Zr₄SrN₆ (#12) was studied in ML-HSE06 hybrid DFT, where its electronic contribution to the dielectric constant equals 7.24.
Sr4(GeN2)N2 (R3m) was studied in ML-HSE06 hybrid DFT, where its electronic contribution to the dielectric constant equals 5.19.
Hg3GaF6 (R-3m) was studied in ML-r2SCAN and r2SCAN+rVV10, where its electronic contribution to the dielectric constant equals 3.78.
CoGe2S3O14 (P4/mmm) was studied in ML-HSE06 hybrid DFT, where its electronic contribution to the dielectric constant equals 2.83.
In₂TeO₆ (indium tellurate) (#162) was studied in ML-r2SCAN meta-GGA, where its electronic dielectric permittivity εel (r2SCAN meta-GGA) equals 4.16.
Within ML-PBEsol+U, Fe₄Sc₂YLa₆O₁₈ (#64) is found to have an electronic contribution to the dielectric constant of 5.94.
PrCrN3 (C2/c) was studied in ML-HSE06 hybrid DFT, where its electronic contribution to the dielectric constant equals 7.44.
NbGe₃O₇ (#39) was studied in ML-PBEsol+U, where its electronic contribution to the dielectric constant equals 4.54.